Estimates, from a fitted model

# ML-estimated point of fusion [kelvin]; ML-estimated linear thermal expansion coefficient [10⁻⁶/K]; ML-estimated modulus of compression [GPa]; ML-estimated volume per atom [Å³ per atom]; ML-estimated Debye characteristic temperature [kelvins]
B$_{0.275}$Si$_{0.825}$Rh: 1700, 10.0, 225, 12.6, 443
PrEr$_3$S$_6$: 1900, 11.2, 78, 23, 279
BeFe2O4: 1700, 8.3, 194, 9.6, 658
KAl$_3$F$_{10}$: 1100, 14.5, 66, 11.9, 545
GdCd2: 1300, 17.1, 55, 24, 196
F3RbSr: 1400, 22.0, 42.7, 20, 295
GeCl2: 420, 28.2, 19.2, 26, 184
Br$_6$SeTl$_2$: 680, 35.7, 19.3, 31, 124
TeY2: 2100, 13.3, 60, 28, 238
Cs2Al3NiSe6: 1200, 20.0, 21.5, 29, 174
HfW: 3000, 5.5, 181, 18.7, 268
CaZn: 930, 21.8, 34.1, 26, 263
Gd$_3$In$_3$Co$_3$Sn$_3$Ru: 1400, 13.6, 88, 20, 243
BaLiEr$_2$H$_9$: 1200, 16.9, 50, 11.0, 385
POF$_3$: 300, 29.6, 11.1, 14.7, 240
Cs$_3$PrBr$_6$: 1000, 34.7, 13.2, 43, 115
Co12Mn3P (P4/mmm): 1500, 11.6, 176, 11.3, 457
ZrI$_4$: 710, 29.3, 11.1, 41, 113
Fe3O: 1400, 9.3, 146, 11.1, 329
GeFe$_2$: 1200, 14.8, 155, 12.3, 362
ScPt$_2$: 2100, 9.8, 200, 16.6, 294
Gd$_{26}$Ru$_8$Sn$_9$: 1400, 11.8, 61, 26, 196
Na$_3$Ho$_3$HfTe$_8$: 1400, 18.0, 28.7, 31, 164
FeSb: 1300, 15.3, 84, 17.7, 315
K$_{0.5}$Cs$_{0.5}$Cl (#225): 940, 39.6, 16.9, 35, 172
InCl3: 680, 29.6, 13.4, 27, 166
O2H5Br (P21/c): 360, 31.8, 15.1, 11.4, 258
Na$_2$TiCuS$_4$: 1000, 19.2, 34.2, 22, 267
Tb$_{26}$Te$_8$In$_9$: 1800, 12.0, 58, 28, 213
Cu5Pt24: 1600, 9.7, 256, 14.6, 268
TeSe5 (C2): 570, 28.0, 16.8, 28, 159